Output of a DFT surrogate for materials that may not exist (not calculations)

Compound	Space group	Theory	Result
MgLa₂S₄	C2/m	ML-r²SCAN+rVV10	formation energy with SOC -2.25 eV/atom
NaSrMg₄IO₉	Pca2₁	ML-r2SCAN meta-GGA	density-of-states mass of conduction electrons 0.52 m_0
DySc₂Ti₄Al₄W₅	Pm	ML-r2SCAN meta-GGA	atomic volume 17.6 Å^3/atom
Ca₅Zn₄	C2/m	ML-r2SCAN meta-GGA	imaginary dielectric function ε2 (interband only) at 5 eV 3.60
FeGa₅	I4/mcm	ML-r2SCAN meta-GGA	theoretical density 6.89 g/cm3
Y₃Zr₁₄Al₄Zn₇	R-3m	ML-r2SCAN meta-GGA	interband ε2 averaged over 800–2500 nm 43.1
NaSnP	R-3m	ML-r²SCAN+rVV10	predicted direct band gap deformation potential ∂Eg,dir/∂ln V -0.27 eV
LiNi₄Rh	F-43m	ML-r2SCAN meta-GGA	energy change from FM to the most stable non-FM ordering 36 meV per magnetic atom
Zn₂MnMoS₆	P3	ML-r²SCAN+rVV10	saturation magnetisation μ_0M_s 0.213 T
Np₂U₂SiTe₂S	P-3m1	ML-r2SCAN meta-GGA	reflectivity for light of wavelength 633 nm 36.6 %
Y₈Bi₇Se₉	Pmm2	ML-r²SCAN+rVV10	Young's modulus E 88 GPa
Al₃ZnNi₇Sb₈As	P2/m	ML-r2SCAN meta-GGA	maximum ρλ over the transport axes 33.5 ×10⁻¹⁶ Ω m²